# Machine-learning estimates for known or invented materials

formula, space group, method, remark, result
(105)-oriented Sc3SiAs4 surface, #71, ML-r2SCAN, -, γ_surf 0.7 J m⁻²
Ta2Se on Si(110), -, ML-r²SCAN with HSE06 band edges, this method failed a lab check, Schottky barrier height for electrons 0.4 eV
"crystalline Nb3Ru deposited on amorphous HfO2, with 7 interfacial O atoms per nm²", -, ML-r2SCAN, a learned potential made the glass; this method failed a lab check, effective work function of the metal on the dielectric 4.2 eV
amorphous Ti24Zr9.3O66.7, -, ML-r²SCAN with HSE06's shift, a learned potential made the glass; this method failed a lab check, predicted optical gap E_opt from Tauc extrapolation 4.1 eV
amorphous GeSiTeSe (atomic ratio Ge:Si:Te:Se = 22:10:61:7), -, ML-r²SCAN with HSE06's shift, a learned potential made the glass; this method failed a lab check, predicted optical gap E_opt from Tauc extrapolation 0.7 eV
Ag3Au5S4, R-3m, ML-r²SCAN and r²SCAN+rVV10, -, ε_inf 8
"hexagonal Cd(0001)/α-BiTaO4(100) interface, coincidence cell 2", -, ML-r²SCAN+rVV10 with HSE06 band edges, this method failed a lab check, Schottky barrier height for electrons 0.8 eV
Mn5P3, #166, ML-r²SCAN+rVV10, -, shear modulus G 67 GPa